cubic Ta₆RhPd (312) surface (space group Pm3̄) by ML-r2SCAN -> work function 3.99 eV
Zr3AgO (space group Cmcm), (010) surface by ML-r2SCAN -> work function 3.72 eV
hexagonal manganese antimonide (MnSb) (space group P6₃/mmc), (101̄2) face by ML-r2SCAN -> work function 4.37 eV
tetragonal Si₅Ga₃ (111) surface (space group I4/mcm) by ML-r2SCAN -> work function 4.50 eV
cubic RbTcO₃ (100) surface (space group Pm3̄m) by ML-r2SCAN+rVV10 -> work function 3.00 eV
Pt5SnSe (space group P4/mmm), (100) surface by ML-r2SCAN -> work function 4.95 eV
hexagonal ordered Sc₁.₅Ga₀.₅N (101̄0) surface (space group P6₃/mmc) by ML-PBEsol -> work function 3.05 eV
tetragonal LaIr₂Au₂ (103) surface (space group I4/mmm) by ML-r2SCAN -> work function 4.17 eV